{"compound": "RbLaS2", "space_group": "#166", "method": "ML-r2SCAN+rVV10", "hole effective mass mh* [m_0]": 1.6}
{"compound": "CsKCdGe", "space_group": "#38", "method": "ML-r²SCAN", "hole effective mass mh* [m_0]": 1.3}